{"compound": "La2Zn5Ga3", "space_group": "Ibam, #72", "method": "ML-HSE06", "estimated electronic band gap [eV]": 0.00}
{"compound": "Li3Cd2Zn2NbS8", "space_group": "P-4, #81", "method": "ML-HSE06", "estimated electronic band gap [eV]": 2.25}
{"compound": "BaMn5Pd3S10", "space_group": "P-3m1, #164", "method": "ML-HSE06", "estimated electronic band gap [eV]": 0.00}
{"compound": "In3PO6", "space_group": "Pmc21, #26", "method": "ML-G0W0 with spin-orbit coupling", "estimated electronic band gap [eV]": 2.80}
{"compound": "Rb2KInH6", "space_group": "Fm-3m, #225", "method": "ML-HSE06", "estimated electronic band gap [eV]": 2.86}
{"compound": "Rb6SnSb", "space_group": "P-6m2, #187", "method": "ML-HSE06", "estimated electronic band gap [eV]": 0.00}
{"compound": "BaSr2Bi6Se12", "space_group": "Cmcm", "method": "ML-HSE06", "estimated electronic band gap [eV]": 1.16}
{"compound": "C8H8Br2CoN2S2", "space_group": "C2/c, #15", "method": "ML-HSE06", "estimated electronic band gap [eV]": 3.29}
{"compound": "BaCa5Hf3Se6O7", "space_group": "P212121, #19", "method": "ML-HSE06", "estimated electronic band gap [eV]": 2.64}
{"compound": "CaScCuO4", "space_group": "I41/acd, #142", "method": "ML-HSE06", "estimated electronic band gap [eV]": 2.19}
{"compound": "AgScF5", "space_group": "Immm", "method": "ML-HSE06", "estimated electronic band gap [eV]": 2.89}
{"compound": "KBaGaTeO6", "space_group": "F-43m", "method": "ML-DD-r2SCANH", "estimated electronic band gap [eV]": 2.45}